| Compound | Space group | Case | Method | Remark | Result |
|---|---|---|---|---|---|
| Hf<sub>2</sub>TiN<sub>2</sub> | R-3m | - | ML-DFT (r2SCAN) | - | average linear thermal expansivity at room temperature 6 10⁻⁶/K |
| RaAl<sub>3</sub>SiN<sub>5</sub> | Cm | - | ML-DFT (r2SCAN) | - | high-frequency relative permittivity 4.8 |
| PdNb<sub>9</sub>Se<sub>20</sub> | P-1 | - | ML-r²SCAN+rVV10 | - | enthalpy of formation -0.9 eV atom⁻¹ |
| Fm-3m NdN(100) on P42/mnm MnF2(100), fit 2 | - | - | ML-r²SCAN+rVV10 | this method failed a lab check | work of interfacial separation 0.7 J/m^2 |
| BaZr<sub>0.25</sub>Hf<sub>0.75</sub>O<sub>3</sub>/LaAlO<sub>3</sub> interface (substrate: NaTa<sub>0.75</sub>Sb<sub>0.25</sub>O<sub>3</sub>(001)) | - | - | an ML model of a dielectric-dependent hybrid+SOC | this method failed a lab check | conduction band step from BaZr<sub>0.25</sub>Hf<sub>0.75</sub>O<sub>3</sub> to LaAlO<sub>3</sub> 0.3 eV |
| PbSnSe<sub>3</sub> | Pnma | - | ML-hybrid DFT (HSE06) | - | estimated band-gap energy 0.9 eV |
| HAs<sub>3</sub>O<sub>8</sub> | P1 | silver incorporated on the arsenic sublattice | ML-hybrid DFT (HSE06) | further charges may be stable | (0/-) thermodynamic transition level above the valence band edge 1.8 eV |
| Sr<sub>7</sub>Y<sub>3</sub>H<sub>12</sub>Cl<sub>11</sub> | P-6 | - | ML-DFT (r2SCAN) | - | high-frequency relative permittivity 3.6 |
| I-42d CaGeN2(110) on Fd-3m Ge(110), fit 2 | - | - | ML-r²SCAN+rVV10 | this method failed a lab check | work of interfacial separation 1.6 J/m^2 |
| largely disordered CdZr on ZrO<sub>2</sub>, with 4.5 O/nm² at the interface | - | - | ML-DFT (r2SCAN) | a learned potential made the glass | ideal work of separation with unrelaxed surfaces 3.9 J/m^2 |
| KV<sub>2</sub>SbO<sub>8</sub>(001) surface | Pnma | - | ML-DFT (r2SCAN) | - | VBM depth below vacuum 7.0 eV |
| crystalline NbC on ZrO<sub>2</sub> | - | - | ML-DFT (r2SCAN) | a learned potential made the glass | ideal work of separation with unrelaxed surfaces 1.8 J/m^2 |
| AlB2-type YSi<sub>2</sub> (10-10) deposited on ε-GaSe (0001) | - | - | ML-r²SCAN+rVV10 | this method failed a lab check | work of interfacial separation 0.3 J/m^2 |
| C<sub>8</sub>H<sub>6</sub>ClF<sub>3</sub>N<sub>2</sub>O<sub>4</sub> | P-1 | - | ML-DFT (r2SCAN) | - | high-frequency dielectric constant ε<sub>∞</sub> (r2SCAN) 2.6 |
| amorphous As22Sb12Se59Te7 | - | - | ML-r²SCAN+D3 | a learned potential made the glass | estimated bandgap energy with band tails omitted 1.4 eV |
| Mg<sub>2</sub>Co<sub>2</sub>HgCl<sub>2</sub>O<sub>4</sub> | P-1 | - | ML-r²SCAN+U and HSE06 | - | static relative permittivity 8 |
| Tl2Sb2SeS3 | P-1 | Tl migration by the interstitial mechanism, charge: 1, path: the easiest | ML-HSE06 on a learned potential's paths | - | migration barrier 0.3 eV |
| BaMg<sub>7</sub>Ag<sub>5</sub> | Imm2 | neutral vacancy on the barium sublattice, Ba-rich | ML-DFT (r2SCAN) | - | ΔE<sub>f</sub> 2.2 eV |
| CaSn<sub>2</sub>Te<sub>3</sub> | Immm | - | ML-r²SCAN and r²SCAN+rVV10 | - | high-frequency relative permittivity 21 |
| β-Al<sub>1.5</sub>In<sub>0.25</sub>Ga<sub>0.25</sub>O<sub>3</sub>/β-AlGaO<sub>3</sub> interface (substrate: β-Al<sub>1.25</sub>Ga<sub>0.75</sub>O<sub>3</sub>(010)) | - | - | an ML model of a dielectric-dependent hybrid+SOC | this method failed a lab check | valence band step from β-AlGaO<sub>3</sub> to β-Al<sub>1.5</sub>In<sub>0.25</sub>Ga<sub>0.25</sub>O<sub>3</sub> -0.2 eV |
| NiTe<sub>2</sub> | P-3m1 | - | ML-r²SCAN, quasi-harmonic to first order | - | α<sub>V</sub>/3 at room temperature (r2SCAN) 14 10⁻⁶/K |
| cubic ZnS (110)/LiZnN (100) junction, fit 2 | - | - | ML-r²SCAN+rVV10 with HSE06 band edges | - | valence band step from LiZnN to ZnS -1.1 eV |
| Fe<sub>7</sub>O<sub>7</sub>(OH)<sub>5</sub> | Cm | - | ML-r²SCAN+U | - | bulk modulus B 116 GPa |
| CaRuO<sub>4</sub> | P-1 | - | ML-DFT (r2SCAN) | - | enthalpy of formation -1.8 eV atom⁻¹ |